# A fitted model's guesses for real and hypothetical materials

Tb2ReP6 in Pbam was studied in ML-DFT-r2SCAN, where its elastic constant (C12) equals 60 GPa.

Within ML-DFT-r2SCAN, GaZn3Ba4 in No. 25 is found to have an elastic constant (C12) of 15 GPa.

Within ML-DFT-r2SCAN, Pd6Mo2VAlMn5 in No. 71 is found to have an elastic constant (C12) of 117 GPa.

Within ML-DFT-r2SCAN, TiZr4C3O16 in No. 198 is found to have an elastic constant (C12) of 92 GPa.

Within ML-DFT-r2SCAN, SrGe2ZnPt2 in No. 164 is found to have an elastic constant (C12) of 103 GPa.

Within ML-r²SCAN+U, Sc2MnSrO6 in No. 148 is found to have an elastic constant (C12) of 105 GPa.

GeP2Te4 in R-3m was studied in ML-r²SCAN+rVV10, where its elastic constant (C12) equals 24 GPa.

Within ML-DFT-r2SCAN, Y8Te in No. 189 is found to have an elastic constant (C12) of 27 GPa.

Within ML-DFT-r2SCAN, Sr6Ga5C in R-3c is found to have an elastic constant (C12) of 20 GPa.

SnFeBe15GeS19 in No. 217 was studied in ML-DFT-r2SCAN, where its elastic constant (C12) equals 47 GPa.

Au8Ru2Ga2In3AlMn4 in No. 115 was studied in ML-DFT-r2SCAN, where its elastic constant (C12) equals 97 GPa.

Within ML-DFT-r2SCAN, Ru5V4Ga in No. 123 is found to have an elastic constant (C12) of 176 GPa.

Within ML-DFT-r2SCAN, WTi3C4 in No. 139 is found to have an elastic constant (C12) of 139 GPa.

BaMnSi2Bi4O16 in No. 12 was studied in ML-DFT-r2SCAN, where its elastic constant (C12) equals 67 GPa.

Mo5Nb4Ti in No. 123 was studied in ML-DFT-r2SCAN, where its elastic constant (C12) equals 147 GPa.

AgNb3Cr4 in No. 6 was studied in ML-DFT-r2SCAN, where its elastic constant (C12) equals 80 GPa.

SbTeO3Cl in No. 62 was studied in ML-r²SCAN+rVV10, where its elastic constant (C12) equals 19 GPa.

GdLaRb2TeS3 in No. 2 was studied in ML-r²SCAN+rVV10 and r²SCAN, where its elastic constant (C12) equals 19 GPa.

Within ML-DFT-r2SCAN, Tc2MoSi in No. 40 is found to have an elastic constant (C12) of 193 GPa.

NbMg2YN4 in No. 31 was studied in ML-DFT-r2SCAN, where its elastic constant (C12) equals 110 GPa.

Within ML-DFT-r2SCAN, Rb2Li3Al2VO8 in R3m is found to have an elastic constant (C12) of 46 GPa.

GeMo2N4 in No. 31 was studied in ML-DFT-r2SCAN, where its elastic constant (C12) equals 126 GPa.

Within ML-DFT-r2SCAN, Zn4Au3 in No. 12 is found to have an elastic constant (C12) of 105 GPa.

RbBa3Mg6CuSe10 in Cm was studied in ML-r²SCAN+rVV10, where its elastic constant (C12) equals 27 GPa.

InRuZr6 in No. 200 was studied in ML-DFT-r2SCAN, where its elastic constant (C12) equals 85 GPa.

Within ML-DFT-r2SCAN, GaWO4F in F222 is found to have an elastic constant (C12) of 57 GPa.

Within ML-DFT-r2SCAN, Ag2CoBa4 in No. 12 is found to have an elastic constant (C12) of 13 GPa.

Within ML-DFT-r2SCAN, W7Ru7Co16CrMn6 in No. 29 is found to have an elastic constant (C12) of 148 GPa.

Within ML-DFT-r2SCAN, Nb5TaC4 in No. 12 is found to have an elastic constant (C12) of 145 GPa.

Within ML-DFT-r2SCAN, HfZrCo2 in P4/mmm is found to have an elastic constant (C12) of 90 GPa.

AuRh4 in No. 71 was studied in ML-DFT-r2SCAN, where its elastic constant (C12) equals 190 GPa.

Within ML-DFT-r2SCAN, Ti3S in No. 82 is found to have an elastic constant (C12) of 110 GPa.